Estimates from a network trained on simulations (not simulated directly).

## K$_{2}$Mg$_{7}$MnSiSe$_{8}$S$_{4}$ in P2$_{1}$
ML-r2SCANh results
static permittivity: 8.1

## Gd4OsBr4 in C2/c
ML-r2SCAN results
shear modulus: 18.2 GPa